β-AlIn0.25Ga0.75O3/β-AlIn0.5Ga0.5O3 on β-Al0.25Ga1.75O3(−201) by an ML model of a dielectric-dependent hybrid+SOC (remark: this method failed a lab check) → valence band offset of β-AlIn0.25Ga0.75O3 with respect to β-AlIn0.5Ga0.5O3 -0.30 eV
I41md TaAs(001) on Fm-3m CaO(100), fit 2 by ML-r2SCAN+rVV10 with HSE06 band edges (remark: this method failed a lab check) → n-SBH 1.10 eV